# A fitted model's guesses for materials that may not exist (not first-principles results)

ML-r2SCAN meta-GGA predicts that rhombohedral Th2GeC in R-3m has a DOS(EF) of 0.332 per eV per atom. ML-r2SCAN shifted to the HSE06 gap predicts that monoclinic RbSbMo2O8 in P2_1/c has a direct optical absorption onset E_onset at 10 μm⁻¹ of 4.11 eV. ML-r2SCAN meta-GGA gives rhombohedral La6Mg3In4Br2 in R3m a mass density of 5.51 g/cc. ML-r2SCAN meta-GGA gives orthorhombic CoZnPt in Cmcm a logarithmic volume derivative of the magnetic moment of 0.51. ML-r2SCAN meta-GGA predicts that monoclinic Sr2PdAu in P2_1/m has an interband ε2 at 1.25 eV of 13.9. ML-r2SCAN meta-GGA gives cubic CoPd3Cu4 in Im-3m a magnetic moment of 0.041 μ_B/atom. ML-r2SCAN meta-GGA gives rhombohedral Y2NiZn3 in R-3m a width of the photon-energy range with hyperbolic dispersion of 0.000 eV. ML-r2SCAN meta-GGA gives Y3Ge6N11 in P4bm a C44 of 61.3 GPa. ML-r2SCAN meta-GGA predicts that Ti3RuIr in C2/m has a cohesive energy per atom of 6.26 eV per atom. ML-r2SCAN meta-GGA gives monoclinic KNaYF5 in P2_1/c an electron polaron coupling constant α of 4.6. ML-r2SCAN+rVV10 gives trigonal Y2H2BrCl3 in P3m1 an n-type DOS effective mass of 5.7 m₀. ML-r2SCAN shifted to the HSE06 gap predicts that trigonal Ce2SbNO in P3m1 has a direct optical absorption onset E_onset at 10 μm⁻¹ of 0.80 eV. ML-r2SCAN+rVV10 gives triclinic Pa2MoSe6 in P-1 an amorphous limit of the lattice thermal conductivity of 0.438 W/m-K. ML-r2SCAN meta-GGA gives Y9Ti3In4Sn8 in R-3 a resistivity–mean free path product along the best axis of 41.8 ×10⁻¹⁶ Ω m². ML-r2SCAN+rVV10 predicts that CrB-type TaB(101) with an Au(111) overlayer (remark: this method failed a lab check) has a min(W_sep, 2γ_metal) of 2.42 J/m^2. ML-r2SCAN meta-GGA gives monoclinic CaAg3Au2 in C2/m a bare intraband plasma frequency ħω_p of 5.11 eV.